At the ML-HSE06 + SOC level, Zn0.4375Cd0.5625Se/In0.0625Al0.9375As on InP(001) (remark: this method failed a lab check) shows an electron barrier from the first layer into the second of 0.59 eV.
According to ML-HSE06 + SOC, CdS0.1875Te0.8125/Zn0.1875Mg0.8125S0.0625Te0.9375 on CdTe(001) (remark: this method failed a lab check) has an electron barrier from the first layer into the second of 1.00 eV.
According to ML-HSE06 + SOC, ZnS0.125Te0.875/CdS0.625Te0.375 on ZnTe(001) (remark: this method failed a lab check) has an electron barrier from the first layer into the second of -1.00 eV.
At the ML-HSE06 + SOC level, In0.3125Ga0.6875As/GaAs on InP(001) (remark: this method failed a lab check) shows an electron barrier from the first layer into the second of 0.20 eV.
At the ML-HSE06 + SOC level, the Si1−xSnx (x = 0.125)/Si1−xGex (x = 0.8125) interface on a (001) Si0.90625Sn0.09375 substrate (remark: this method failed a lab check) shows an electron barrier from the first layer into the second of 0.34 eV.
According to ML-HSE06 + SOC, the GaAs1−xSbx (x = 0.9375)/CdxMg1−xS (x = 0.875) interface on a (001) InP substrate (remark: this method failed a lab check) has an electron barrier from the first layer into the second of -0.62 eV.
According to ML-HSE06 + SOC, the Ge1−xSnx (x = 0.0625)/In0.9375Ga0.0625As0.875P0.125 interface on a (001) GaAs0.75Sb0.25 substrate (remark: this method failed a lab check) has an electron barrier from the first layer into the second of -0.28 eV.
At the ML-HSE06 + SOC level, the Al0.8125Ga0.1875As0.0625Sb0.9375/InAs interface on a (001) ZnTe substrate (remark: this method failed a lab check) shows an electron barrier from the first layer into the second of -1.38 eV.
According to ML-HSE06 + SOC, the Al0.625Ga0.375As0.375P0.625/In0.75Al0.25As0.4375P0.5625 interface on a (001) GaAs substrate (remark: this method failed a lab check) has an electron barrier from the first layer into the second of -0.03 eV.
According to ML-HSE06 + SOC, the GaAs1−xSbx (x = 0.5625)/GaAs interface on a (110) In0.125Ga0.875As substrate (remark: this method failed a lab check) has an electron barrier from the first layer into the second of -0.17 eV.
At the ML-HSE06 + SOC level, the Al0.3125Ga0.6875As0.8125Sb0.1875/In0.25Al0.75As0.1875Sb0.8125 interface on a (110) GaAs substrate (remark: this method failed a lab check) shows an electron barrier from the first layer into the second of -0.36 eV.
According to ML-HSE06 + SOC, the AlxGa1−xP (x = 0.8125)/AlP interface on a (110) Ge substrate (remark: this method failed a lab check) has an electron barrier from the first layer into the second of -0.09 eV.